Rough figures, taken from calculations and perturbed at random

* baddeleyite (ZrO₂), fluorine–chlorine defect pair (F_O–Cl_O): approximate HSE06 hybrid DFT transition level ε(2+/+) measured from the VBM 5.05 eV
* ZB GaAs, silicon–silicon defect pair (Si_As–Si_As): approximate HSE06 hybrid DFT transition level ε(0/-) measured from the VBM 0.17 eV
* bixbyite In₂O₃, molybdenum–hafnium defect pair (Mo_In–Hf_In): approximate HSE06 hybrid DFT (remark: Hf_In–Mo_In(+4) may not be converged) transition level ε(4+/3+) measured from the VBM 1.31 eV
* rocksalt MgO, boron–aluminum defect pair (B_Mg–Al_Mg): approximate HSE06 hybrid DFT (remark: Al_Mg–B_Mg can rearrange into a lower defect) transition level ε(2+/+) measured from the VBM 5.1 eV
* Si2N2O (space group Cmc21), F on O's site next to P on Si's site: approximate HSE06 hybrid DFT transition level ε(+/0) measured from the VBM 1.84 eV
* diamond cubic Si (space group Fd-3m), In on Si's site: approximate HSE06 hybrid DFT transition level ε(0/-) measured from the VBM 0.27 eV
* 4H-SiC, chlorine–arsenic defect pair (Cl_C–As_Si): approximate HSE06 hybrid DFT transition level ε(+/0) measured from the VBM 2.57 eV
* monoclinic HfO2 (space group P21/c), W on Hf's site next to Zr on Hf's site: approximate HSE06 hybrid DFT transition level ε(+/0) measured from the VBM 3.09 eV
* alpha-quartz SiO₂, nitrogen–fluorine defect pair (N_O–F_O): approximate HSE06 hybrid DFT (remark: F_O–N_O(+1) has rearranged away from the named sites; F_O–N_O(0) has rearranged away from the named sites) transition level ε(+/0) measured from the VBM 1.27 eV
* h-BN (space group P6₃/mmc), vacancy–carbon defect pair (V_B–C_N): approximate HSE06 hybrid DFT (remark: C_N–v_B(+1) can rearrange into a lower defect; C_N–v_B can rearrange into a lower defect) transition level ε(+/-) measured from the VBM 2.49 eV
* monoclinic ordered Hf₀.₅Zr₀.₅O₂ (space group Pc), yttrium–fluorine defect pair (Y_Hf–F_O), an ordered alloy: approximate HSE06 hybrid DFT transition level ε(+/0) measured from the VBM -0.16 eV
* hexagonal GaN, vacancy–beryllium defect pair (V_Ga–Be_Ga): approximate HSE06 hybrid DFT (remark: Be_Ga–v_Ga(+2) can rearrange into a lower defect; the host may rearrange around Be_Ga–v_Ga(+2); Be_Ga–v_Ga(+1) can rearrange into a lower defect; the host may rearrange around Be_Ga–v_Ga(+1); Be_Ga–v_Ga can rearrange into a lower defect) transition level ε(2+/+) measured from the VBM 0.14 eV
* zincblende GaP, vacancy–sulfur defect pair (V_P–S_P): approximate HSE06 hybrid DFT (remark: the host may rearrange around S_P–v_P(0); S_P–v_P(-1) can rearrange into a lower defect; the host may rearrange around S_P–v_P(-1); S_P–v_P can rearrange into a lower defect) transition level ε(0/-) measured from the VBM 1.55 eV
* α-Al₂O₃, yttrium–titanium defect pair (Y_Al–Ti_Al): approximate HSE06 hybrid DFT transition level ε(0/-) measured from the VBM 5.74 eV
* diamond (C), tin–oxygen defect pair (Sn_C–O_C): approximate HSE06 hybrid DFT transition level ε(0/-) measured from the VBM 3.31 eV
* romarchite (SnO), yttrium–yttrium defect pair (Y_Sn–Y_Sn): approximate HSE06 hybrid DFT transition level ε(2+/0) measured from the VBM 0.43 eV
* rutile (TiO₂), hydrogen–vacancy defect pair (Hᵢ–V_O): approximate HSE06 hybrid DFT (remark: sensitive to the host's soft mode; v_O–H_i(+3) may not be converged; the atom fills the vacancy) transition level ε(3+/+) measured from the VBM 2.79 eV
* hexagonal La₂O₃, strontium–fluorine defect pair (Sr_La–F_O): approximate HSE06 hybrid DFT transition level ε(+/0) measured from the VBM 0.01 eV
* molybdenite (MoS₂) (space group P6₃/mmc), selenium–rhenium defect pair (Se_S–Re_Mo): approximate HSE06 hybrid DFT transition level ε(0/-) measured from the VBM 0.86 eV
* wurtzite BeO (space group P6₃mc), beryllium divacancy (V_Be–V_Be): approximate HSE06 hybrid DFT (remark: v_Be–v_Be(-3) may not be converged; v_Be–v_Be can rearrange into a lower defect) transition level ε(2-/3-) measured from the VBM 2.42 eV
* wurtzite AlN (space group P6₃mc), nitrogen–boron defect pair (Nᵢ–B_Al): approximate HSE06 hybrid DFT transition level ε(0/-) measured from the VBM 2.66 eV
* rutile GeO₂ (space group P4₂/mnm), vacancy–silicon defect pair (V_Ge–Si_Ge): approximate HSE06 hybrid DFT (remark: Si_Ge–v_Ge(-4) may not be converged; Si_Ge–v_Ge can rearrange into a lower defect) transition level ε(3-/4-) measured from the VBM 2.28 eV
* β-Ga₂O₃, iron–aluminum defect pair (Fe_Ga–Al_Ga): approximate HSE06 hybrid DFT transition level ε(0/-) measured from the VBM 4.07 eV
* zincblende Si₀.₅Ge₀.₅ (space group F4̄3m), vacancy–antimony defect pair (V_Si–Sb_Si), an ordered alloy: approximate HSE06 hybrid DFT (remark: Sb_Si–v_Si(0) can rearrange into a lower defect; Sb_Si–v_Si(-1) can rearrange into a lower defect; Sb_Si–v_Si can rearrange into a lower defect) transition level ε(0/-) measured from the VBM -0.08 eV